Output of a DFT surrogate for known or invented materials (not simulated directly):

[ML-r2SCAN with HSE06's shift] amorphous Si41Hf30Zr29 oxide (remark: a learned potential made the glass; this method failed a lab check): estimated Tauc band gap = 5.59 eV
[ML-r2SCAN+rVV10] Si0.95Zr0.05O0.8N0.8 glass (remark: a learned potential made the glass): Young's modulus = 161 GPa
[ML-r2SCAN] hexagonal Ti2NiCo3 in P6_3/mmc, no. 194: ωp = 2.72 eV
[ML-r2SCAN] trigonal BaAlGeH in P3m1, no. 156: high-frequency dielectric constant = 12.5
[ML-r2SCAN] amorphous SiO2/HfO2 interface modified by an oxide layer of 50 at.% Mg and 50 at.% Zr on a cation basis (remark: a learned potential made the glass; this method failed a lab check; the HfO2 is largely crystalline): threshold voltage shift ΔVth = -0.186 V
[ML-r2SCAN] Cu in Fm-3m, dilute V solute: E_sol relative to the pure solute element = 0.81 eV
[an ML model of a learned potential] 77.4MgO–19Al2O3–3.6SiO2 glass (mol%): ρ = 2.90 g/cm3
[ML-r2SCAN] monoclinic cesium hexafluoroaluminate in C2/m, no. 12: conduction-band effective mass = 0.45 m_0
[ML-r2SCAN] orthorhombic WReN in Pnnm, no. 58: formation energy per atom = -0.19 eV atom⁻¹
[ML-r2SCAN on a learned potential's paths] PtSn in Pnma, Sn migration by the interstitial mechanism, path: the easiest: migration energy ΔEm = 0.47 eV
[ML-r2SCAN] VB on AlGaAs2(001): γ_int = 2.28 J/m2
[ML-HSE06] cubic Na3SbO3 in I-43m, no. 217, nitrogen at the oxygen position (N(O)) (remark: further charges may be stable): (0/-) charge transition level above the VBM = 2.02 eV
[ML-r2SCAN] orthorhombic AuZnIn2 in Amm2, no. 38: bulk resistivity at room temperature = 11.6 micro-ohm cm
[ML-r2SCAN] orthorhombic Sr5Hf3Si10Sn2O35 in Pmc2_1, no. 26, temperature: 300 K: kL (no isotope scattering) = 1.32 W/(m·K)
[ML-RPBE] Zr3ZnN in Cmcm, (130) surface: adsorption energy of atomic oxygen at the GGA-RPBE level = -2.92 eV
[ML-r2SCAN] Zr5Si3/cadmium telluride (110) interface: γ_int = 0.57 J/m2
[ML-r2SCAN+rVV10 with HSE06 band edges] tetragonal NbIr(110) on top of triclinic magnesium pyrovanadate (001) (remark: this method failed a lab check): barrier height ΦBn = 0.45 eV
[ML-r2SCAN+rVV10] As17Ge29Se54 glass (remark: a learned potential made the glass): ρ = 4.42 g/cm3
[ML-r2SCAN] orthorhombic barium hexafluorohafnate in Cmme, no. 67: conduction-band effective mass = 6.0 m_0
[ML-r2SCAN] cubic ScGe3(221) slab in Pm-3m, no. 221: work function = 4.11 eV
[ML-r2SCAN+rVV10 with HSE06 band edges] molybdenum ditelluride monolayer/zirconium silicon selenide interface (remark: this method failed a lab check): barrier height ΦBn = 1.16 eV
[ML-r2SCAN] beryllium/aluminum antimonide (110) interface: γ_int = 1.64 J/m2
[ML-r2SCAN+rVV10] KCs3Cl4 in Im-3m, (110) surface: E_surf = 0.25 J/m2
[ML-r2SCAN] orthorhombic LaZrSbO6 in Pna2_1, no. 33: formation energy per atom = -2.97 eV atom⁻¹
[ML-RPBE] orthorhombic ScPt2Si(130) slab in Cmcm, no. 63: adsorption energy of atomic hydrogen at the GGA-RPBE level = -0.45 eV
[ML-HSE06 on a learned potential's paths] Zn2O2 in P63/mmc, Zn migration by the interstitial mechanism, charge: 1, path: the easiest: migration energy ΔEm = 0.42 eV
[ML-r2SCAN] 35.1Ga2O3–23ZnO–23MgO–18.9HfO2 glass (mol%) (remark: a learned potential made the glass): ε(0) = 12.7
[ML-r2SCAN+rVV10] trigonal Cu4CrSe5 in P3m1, no. 156: estimated energy band gap = 0.00 eV
[ML-HSE06] zinc-blende beryllium telluride, iron at the beryllium position (Fe(Be)) (remark: further charges may be stable): (0/-) charge transition level above the VBM = 1.81 eV
[ML-r2SCAN+rVV10 with HSE06 band edges] cubic potassium iodide (100) covered by cubic indium arsenide (110), coincidence cell 2: valence-band offset (InAs minus KI) = 1.59 eV
[ML-r2SCAN] triclinic TiTlSiBrO5 in P-1, no. 2, temperature: 300 K: kL (no isotope scattering) = 1.14 W/(m·K)
[ML-r2SCAN+rVV10 with HSE06 band edges] orthorhombic tin tungstate (010) covered by cubic lead sulfide (110): valence-band offset (PbS minus SnWO4) = 0.99 eV